Estimated by a model fitted to DFT

cubic barium telluride (100)/cubic Ca3BiN(100) stack | ML-r2SCAN+rVV10 | work of separation 0.81 J/m²
R-3m KPrO2(10-14) on C2/c SrAl4O7(110) | ML-r2SCAN+rVV10 | work of separation 1.52 J/m²
cubic ZrMo2(111)/tetragonal tungsten disilicide (001) stack | ML-r2SCAN+rVV10 | work of separation 4.8 J/m²
P4/nmm TaMoN(001) on F-43m TbNiSb(100) | ML-r2SCAN+rVV10 (remark: this method failed a lab check: work of separation) | work of separation 1.85 J/m²
Sr(111) on BaO(001) (rock salt structure) | ML-r2SCAN+rVV10 (remark: this method failed a lab check: a work of adhesion's change between two substrates) | work of separation 0.66 J/m²
β′-NbRu(111)/antiperovskite Ti3InN(100) stack | ML-r2SCAN+rVV10 | work of separation 4.21 J/m²
P42/mnm CrO2(110) on Pm-3m RuAl(110) | ML-r2SCAN+rVV10 | work of separation 2.54 J/m²
cubic dititanium carbide (111)/cubic calcium telluride (100) stack | ML-r2SCAN+rVV10 (remark: this method failed a lab check: work of separation) | work of separation 1.53 J/m²
P-62m TaN(10-11) on Pm-3n Nb3Ge(110) | ML-r2SCAN+rVV10 | work of separation 4.25 J/m²
hexagonal pentatitanium trisilicide (0001)/hexagonal titanium(10-10) stack | ML-r2SCAN+rVV10 | work of separation 4.21 J/m²
orthorhombic Cu2SnTe3(101)/B2 VTc(111) stack | ML-r2SCAN+rVV10 | work of separation 2.96 J/m²
cubic BaNbO3(100)/cubic PtSn2(111) stack | ML-r2SCAN+rVV10 | work of separation 1.29 J/m²